Task: estimate the ML-r2SCAN+U result for Na2Ni3(PO4)2(OH)2 (space group C2/m).
Answer: ΘD from the first moment of the phonon DOS 1097 K

Q: What does ML-DFT-r2SCAN give for BaY4Si3O13 (space group P63)?
A: The ΘD from the first moment of the phonon DOS is 791 K.